Surrogate-model predictions

[surrogate r2SCAN] germanium in Fd-3m, #227, diffusion of Ge-site Fe via Ge vacancies, diamond-cubic, q = +2: migration barrier = 1.06 eV
[ML-r2SCAN] tungsten disulfide in P6_3/mmc, #194, Cl_i migration, bulk 2H, q = -1: migration barrier = 0.88 eV
[ML-predicted r2SCAN] zinc telluride in F-43m, #216, Pt_i migration, zinc-blende, q = +1: migration barrier = 0.5 eV
[ML-estimated HSE06] baddeleyite (zirconia), Zr-site K adjacent to Zr-site B (remark: shallow levels aren't counted): transition level above valence band (-2/-4) = 2.35 eV
[ML-estimated HSE06] 2H-WSe2 in P63/mmc, Ga on W's site next to interstitial Mn: binding energy (positive if they attract) (Ga_W(-1) + Mn_i(+2) → Ga_W–Mn_i(+1)) = 2.27 eV
[ML-HSE06] 4H-silicon carbide, Si-site vanadium adjacent to Si-site Ga (remark: shallow levels aren't counted): transition level above valence band (0/-1) = 1.57 eV
[ML-predicted HSE06] cubic BAs in F-43m, C on B's site next to Mg on B's site: binding energy (positive if they attract) (between neutral defects) = 2.19 eV
[ML-HSE06] zinc-blende GaAs in F-43m, Nb on Ga's site next to interstitial O (remark: shallow levels aren't counted): transition level above valence band (+2/+1) = 0.44 eV
[ML-estimated HSE06] wurtzite ZnO in P63mc, S on O's site next to interstitial Na: binding energy (positive if they attract) (S_O(0) + Na_i(+1) → S_O–Na_i(+1)) = 0.11 eV
[ML-HSE06] monoclinic hafnium oxide, Cr interstitial defect adjacent to Hf-site Ba: binding energy (positive if they attract) (Ba_Hf(-2) + Cr_i(0) → Ba_Hf–Cr_i(-2)) = 0.43 eV
[surrogate HSE06] tin dioxide in P4_2/mnm, #136, diffusion of Sn-site Ba via Sn vacancies, rutile, q = -6: migration barrier = 2.89 eV
[ML-predicted HSE06] beta-silicon nitride, Si-site P adjacent to N-site Ga (remark: shallow levels aren't counted): transition level above valence band (+2/+1) = 1.13 eV
[surrogate HSE06] rhombohedral perovskite lanthanum aluminate, La-site P adjacent to Al-site Ga: binding energy (positive if they attract) (Ga_Al(0) + P_La(+2) → Ga_Al–P_La(+2)) = 0.15 eV
[estimated r2SCAN] gallium oxide in C2/m, #12, diffusion of Ga-site Nb via Ga vacancies, β-phase, q = -1: migration barrier = 2.63 eV
[surrogate HSE06] tetragonal SrTiO3 in I4/mcm, Ta on Ti's site next to Zn on Sr's site (remark: shallow levels aren't counted): transition level below conduction band (+2/+1) = 3.04 eV
[ML-predicted HSE06] diamond cubic Si in Fd-3m, B on Si's site next to vanadium (V, which isn't a vacancy) on Si's site (remark: shallow levels aren't counted): transition level above valence band (0/-1) = 0.97 eV
[ML-predicted HSE06] alumina in C2/m, #12, diffusion of O-site Si via O vacancies, θ-phase, q = -2: migration barrier = 4.33 eV
[ML-predicted r2SCAN] tin monoxide in P4/nmm, #129, I_i migration, tetragonal, q = -1: migration barrier = 0.33 eV
[estimated HSE06] cubic yttrium oxide in Ia-3, #206, Cu interstitial defect adjacent to O-site Te: binding energy (positive if they attract) (Fermi level at mid-gap) = 0.6 eV
[estimated HSE06] wurtzite gallium nitride, Cl interstitial defect adjacent to Ga-site In: binding energy (positive if they attract) (In_Ga(0) + Cl_i(+1) → In_Ga–Cl_i(+1)) = 0.03 eV
[surrogate HSE06] zinc-blende InP in F-43m, W on In's site next to Y on In's site (remark: shallow levels aren't counted): transition level above valence band (+3/+2) = 0.35 eV
[estimated HSE06] rutile (titanium dioxide), Li interstitial defect adjacent to O-site Si (remark: shallow levels aren't counted): transition level above valence band (+7/+5) = 1.93 eV
[estimated r2SCAN] YAG in Ia-3d, #230, diffusion of O-site Cl via O vacancies, garnet, q = +1: migration barrier = 3.54 eV
[ML-estimated HSE06] CuAu-type In0.5Ga0.5As, Ga-site P adjacent to In-site Mo, long-range-ordered alloy (remark: shallow levels aren't counted): transition level above valence band (+2/+1) = 0.3 eV
[estimated HSE06] zinc blende gallium phosphide, P-site F adjacent to P-site Br (remark: shallow levels aren't counted): transition level above valence band (0/-1) = 2.15 eV
[ML-r2SCAN] scandium oxide in Ia-3, #206, Ta_i migration, bixbyite, q = +5: migration barrier = 2.31 eV
[ML-estimated HSE06] bixbyite indium oxide in Ia-3, #206, In-site Mo adjacent to In-site B: binding energy (positive if they attract) (Fermi level at the host's own trapped hole's level) = 0.1 eV
[ML-predicted HSE06] wurtzite aluminum nitride in P6_3mc, #186, Al-site Sr adjacent to Al-site Mn (remark: shallow levels aren't counted): transition level above valence band (+2/+1) = 0.26 eV
[estimated r2SCAN] platinum in Fm-3m, #225, diffusion of Pt-site Pd via Pt vacancies, fcc: migration barrier = 1.45 eV
[surrogate HSE06] rock salt magnesium oxide, Mg-site Y adjacent to Mg-site Sn: binding energy (positive if they attract) (between neutral defects) = 0.79 eV
[ML-predicted HSE06] rutile germanium dioxide in P4_2/mnm, #136, Ge-site Ga adjacent to Ge-site Cd: binding energy (positive if they attract) (Cd_Ge(-1) + Ga_Ge(-1) → Cd_Ge–Ga_Ge(-2)) = -0.18 eV
[ML-estimated HSE06] CaF2 in Fm-3m, C on F's site next to interstitial Be (remark: shallow levels aren't counted): transition level above valence band (+3/+2) = 3.29 eV